## SrCa$_{2}$Sn$_{5}$Pd$_{6}$ intermetallic [P4/nmm]
ML-r2SCAN meta-GGA results
plasma energy ħω_p: 4.29 eV

## Li$_{2}$AuTl intermetallic [I-42d]
ML-r2SCAN meta-GGA results
plasma energy ħω_p: 5.43 eV

## MoRh2Ir [Amm2]
ML-r2SCAN meta-GGA results
plasma energy ħω_p: 4.69 eV

## Sr$_{2}$RhIr$_{3}$Ni$_{4}$ intermetallic [P-4m2]
ML-r2SCAN meta-GGA results
plasma energy ħω_p: 3.09 eV

## TaVNiPt5 [P4/mmm]
ML-r2SCAN meta-GGA results
plasma energy ħω_p (r2SCAN): 3.47 eV

## Hf4WIn3 [P4/mmm]
ML-r2SCAN meta-GGA results
plasma energy ħω_p: 3.57 eV

## CrNi$_{4}$Ag intermetallic [F-43m]
ML-r2SCAN meta-GGA results
plasma energy ħω_p: 3.66 eV

## Sr2Hf3Zn4Ga [P-4m2]
ML-r2SCAN meta-GGA results
plasma energy ħω_p: 2.60 eV

## Nb$_{4}$C$_{3}$P [R-3m]
ML-r2SCAN meta-GGA results
plasma energy ħω_p: 5.17 eV

## Ni$_{3}$P$_{2}$Te$_{2}$ [C2/m]
ML-r2SCAN meta-GGA results
plasma energy ħω_p: 3.99 eV

## BaAg$_{9}$Co$_{3}$ intermetallic [C2/m]
ML-r2SCAN meta-GGA results
plasma energy ħω_p: 3.64 eV

## ScHfZn$_{2}$ intermetallic [Fm-3m]
ML-r2SCAN meta-GGA results
plasma energy ħω_p: 3.89 eV